Calculated results with some random noise added

crystal & symmetry & system & functional & remark & result \\
\hline
diamond (C) & - & substitutional sulfur atom (S$_\text{C}$) & approximate HSE06 & - & (0/-) charge transition level above the VBM 4.81 eV \\
o-HfO$_2$ & No. 29 & oxygen-oxygen pair (O$_\text{i}$–O$_\text{i}$) & approximate HSE06 & O_i–O_i(-4) may not be converged & (2-/4-) charge transition level above the VBM 2.16 eV \\